Estimated by a model fitted to DFT

Task: estimate the ML-HSE06 hybrid DFT result for a complex of an O-on-Al antisite and interstitial O in alpha-aluminum(III) oxide (space group R-3c) (remark: shallow levels aren't counted).
Answer: trap level Et − Ev (−6/−5) 7.56 eV

Q: What does ML-estimated HSE06 hybrid DFT give for a complex of a N-for-O substitution and the Cr interstitial in monoclinic hafnium(IV) oxide (space group P21/c) (remark: shallow levels aren't counted)?
A: The trap level Et − Ev (+7/+8) is 0.35 eV.